Values estimated by a neural network (not calculations)

crystal; space group; functional; vibrational free energy (298 K) [meV/atom]
Be3Mn4Ge3O12S; P-43n, No. 218; ML-r2SCAN+U; 55
MgCoCrO4 (magnesium cobalt chromium oxide); Imma, No. 74; ML-r2SCAN+U; 66